Crystal	Method	Remark	Schottky barrier Φn [eV]
Ge(110)/TaGe2 interface	ML-r²SCAN with HSE06 band edges	this method failed a lab check	0.60
SiGe(110)/TiSi interface	ML-r²SCAN with HSE06 band edges	this method failed a lab check	0.61
InAs(001)/NbRh interface	ML-r²SCAN with HSE06 band edges	this method failed a lab check	-0.35
3C-SiC(110)/TaNi2 interface	ML-r²SCAN with HSE06 band edges	this method failed a lab check	0.66
F-terminated diamond(111)/RhGa interface	ML-r²SCAN with HSE06 band edges	this method failed a lab check	0.86
GaAs(001)/Ir2P interface	ML-r²SCAN with HSE06 band edges	this method failed a lab check	0.63
diamond(001)/Zr3Fe interface	ML-r²SCAN with HSE06 band edges	this method failed a lab check	3.96
GaN(10-10)/Nb3Rh interface	ML-r²SCAN with HSE06 band edges	this method failed a lab check	0.81
NbO on AlN(000-1)	ML-r²SCAN with HSE06 band edges	this method failed a lab check	2.05
Si(110)/Ti4P3 interface, with Mg segregated at the interface	ML-r²SCAN with HSE06 band edges	this method failed a lab check	0.34
Nb3Ga on GaAs(001)	ML-r²SCAN with HSE06 band edges	this method failed a lab check	0.61
Ga2AsSb(110)/YGa6 interface	ML-r²SCAN with HSE06 band edges	this method failed a lab check	0.07